Predictions of a model fitted to DFT for known or invented materials (not first-principles results)

CuPdSr2 (P21/m, no. 11); ML-r²SCAN+rVV10; dielectric loss factor ε″ at 633 nm wavelength: 11.8
Mn3Ta4Au (Im-3m); ML-r2SCAN; E(lowest non-FM order) − E(FM): 1 meV per magnetic atom
BaO3Ti (R3m, no. 160), C_{O}, at the chemical potential limit most favorable to the defect; ML-r²SCAN with HSE06 band edges (remark: further charges may be stable); defect formation energy ΔHD,q (q = -1, EF = EV): 6.67 eV
Hf8Nb3V3InN4 (P4/mmm); ML-r2SCAN; reflectivity (650 nm): 53.2 %